Surrogate-model predictions

ML-predicted HSE06 run on C in Fd-3m, first-neighbour pair formed by substitutional Ni on the C site and O at a site normally held by C (remark: shallow levels aren't counted) finished: CBM-referenced depth of ε(-1/-2) = 1.07 eV
surrogate HSE06 run on polar orthorhombic HfO2, lithium interstitial beside boron in place of one hafnium atom (remark: shallow levels aren't counted) finished: E_C − ε(-2/-3) = 0.23 eV